Machine-learning estimates, not calculations

With estimated HSE06, we obtain for the Li_Mg-Sr_Mg pair in MgO (Fm-3m) a pair binding energy at total charge +1 of 0.89 eV. Calculations on the nearest-neighbour configuration of N on the O sublattice and the Ni interstitial in monoclinic ZrO2 with ML-HSE06 yield a binding energy (positive if they attract) (N_O(-1) + Ni_i(+1) → N_O–Ni_i(0)) of 0.64 eV. Calculations on P occupying one Te site immediately neighbouring interstitial N in zinc-blende CdTe (F-43m) with estimated HSE06 yield a pair binding energy for a Fermi level at the conduction band's bottom of -0.84 eV. With ML-HSE06, we obtain for substitutional Cl on the C site with substitutional Al on the Si site as its nearest neighbour in 4H-SiC a complex binding energy, Al_Si(-1) + Cl_C(0) → Al_Si–Cl_C(-1) of 0.91 eV.